At the ML-r2SCAN with hybrid band edges level, Ti₀.₉Hf₀.₁O₂ in contact with InGaAs₂ (remark: a learned potential made the glass; this method failed a lab check) shows a conduction band offset (Ti₀.₉Hf₀.₁O₂ relative to InGaAs₂) of 1.47 eV. At the ML-r2SCAN level, Rh₃Ir in contact with SiO₂ (remark: a learned potential made the glass) shows a work of separation W_sep without relaxation of 0.60 J/m^2. At the ML-r2SCAN level, a dilute S impurity in Nb shows a ΔH_sol (elemental solute reference) of -0.95 eV. At the ML-r2SCAN level, Ca₂C₂Te (space group C2/m) (remark: without LO-TO splitting) shows an ω_max(Γ) of 1926 cm^-1. According to ML-HSE06 + SOC, the junction between In₀.₂₅Al₀.₇₅As₀.₃₇₅P₀.₆₂₅ and In₀.₅₆₂₅Al₀.₃₁₂₅Ga₀.₁₂₅As₀.₈₁₂₅Sb₀.₁₈₇₅ grown on GaAs(001) (remark: this method failed a lab check) has a valence band step from In₀.₅₆₂₅Al₀.₃₁₂₅Ga₀.₁₂₅As₀.₈₁₂₅Sb₀.₁₈₇₅ to In₀.₂₅Al₀.₇₅As₀.₃₇₅P₀.₆₂₅ of -1.01 eV. According to ML-r2SCAN+rVV10, PrOI(001) (P4/nmm) grown on LiBr(100) (Fm-3m) (remark: this method failed a lab check) has a W_sep of 0.21 J/m^2. According to ML-HSE06, Sc_{Cd} in ordered Mg₀.₂Cd₀.₈Te (space group R3m) (remark: further charges may be stable) has a (+/0) donor level above the valence band of 1.76 eV. According to ML-r2SCAN, Gd₃Mg₄Ga₂₁O₄₀ (space group P-1) has a clamped-ion permittivity ε_∞ computed with the r2SCAN functional of 3.75. According to ML-r2SCAN with hybrid band edges, Ga₀.₆Ta₀.₄O₁.₉ in contact with SiGe₃ (remark: a learned potential made the glass; this method failed a lab check) has a conduction band offset (Ga₀.₆Ta₀.₄O₁.₉ relative to SiGe₃) of 1.29 eV. At the ML-r2SCAN with HSE06 band edges level, the LaB₆/diamond(001) contact (remark: this method failed a lab check) shows an electron Schottky barrier of 4.50 eV. At the ML-r2SCAN level, K₃Pb₂PaTe₆ (space group C2/m) (300 K) shows a κ_L (isotopically pure) of 0.89 W/mK. At the ML-r2SCAN+rVV10 level, NbN(100) (Fm-3m) grown on ZrCoBi(100) (F-43m) (remark: this method failed a lab check) shows a W_sep of 2.18 J/m^2. According to ML-r2SCAN+rVV10, a dilute Al impurity in Ga (space group R-3m) has a ΔH_sol (elemental solute reference) of 0.35 eV. According to ML-r2SCAN+U, Ba2BiVO6 (space group P4/m) (remark: without LO-TO splitting) has an ω_max(Γ) of 815 cm^-1. At the ML-HSE06 level, Sn₂Ge (space group Fm-3m) shows an estimated electronic band gap of 0.00 eV. At the ML-r2SCAN+rVV10 level, amorphous Ir76La24 oxide (remark: a learned potential made the glass) shows an energy of formation ΔE_f of -1.90 eV/atom. At the ML-r2SCAN level, SrY₃Cu (space group P2₁/m) shows a Drude plasma energy ħΩ_p of 1.57 eV. According to ML-r2SCAN+rVV10, CsHoCoSe3 (space group Cc) has a ΔH_f of -1.45 eV/atom. According to ML-r2SCAN+rVV10 with HSE06 band edges, the Pd(110)–monolayer BiOCl interface (remark: this method failed a lab check) has an electron Schottky barrier of 0.01 eV. At the ML-r2SCAN+rVV10 level, La6As2Te3Se (space group C2/m) shows a Drude plasma energy ħΩ_p of 3.03 eV. At the ML-HSE06 level, BaSrMgSi₂O₇ (space group P2₁) shows an estimated electronic band gap of 6.29 eV. According to an ML model of the study of adsorption in HSE06 (starting from r2SCAN's structures), the (001) facet of Ti₄TaMoAu₂ (space group P4/mmm) has a HSE06 adsorption energy of H₂O of -0.87 eV. At the ML-r2SCAN level, Sc₃Zr₂NbN₆ (space group C2/m) shows a bulk modulus B_0 of 248 GPa. According to ML-r2SCAN+rVV10 with HSE06 band edges, a Hf₂Si(101) (I4/mcm) contact on ScAlCO(10-11) (R-3m) (remark: this method failed a lab check) has an electron Schottky barrier of 0.41 eV. At the ML-r2SCAN level, the (100) facet of Li₆Zn₅CuAg₂Au₂ (space group Cmce) shows a workfunction of 3.60 eV. According to ML-r2SCAN+rVV10, melt-quenched amorphous Si₀.₆₇Na₀.₃₃O₁.₅₁ (remark: a learned potential made the glass) has a mass density (ρ) of 2.33 g/cm³. At the ML-r2SCAN+rVV10 with HSE06 band edges level, an Al(110) (Fm-3m) contact on Na₂O(111) (Fm-3m) (remark: this method failed a lab check) shows an electron Schottky barrier of 0.92 eV. At the ML-r2SCAN+rVV10 with HSE06 band edges level, CaHCl(001) (P4/nmm) covered by AlN(10-10) (P6₃mc) shows a valence band step from CaHCl to AlN of 0.87 eV. According to ML-r2SCAN+rVV10, monolayer Bi2Se3 on Rh(111) has an ideal work of separation (unrelaxed) of 1.67 J/m^2. According to ML-r2SCAN, Cd4B6O12S (space group I-43m) has a ΔH_f of -2.16 eV/atom. At the ML-r2SCAN level, ZnMnS2 (space group P-4m2) shows a bulk modulus B_0 of 70 GPa. According to ML-DD-RSH-CAM, S on Zn's site in Cd2ZnS3 (space group Imm2) (remark: further charges may be stable) has a (+/0) donor level above the valence band of 1.13 eV.